Estimates, from a fitted model

For each compound: ML-estimated enthalpy of formation ΔH_f [eV atom⁻¹]; ML-estimated atomic volume [Å³ per atom]
Lu1 N1 O4: -1.8 11.79
In$_{3.9}$Fe$_{0.1}$Cl$_{7}$: -1.2 28.8
O3 Sr1 Zn2: -2.2 12.99
Mn3Pt5: -0.44 14.70
Co2 P1 V1: -0.60 11.24
LiNiN: -0.27 11.56
Co2 O9 Tm2 W1: -2.6 11.10
Y3Mg4: -0.13 26.9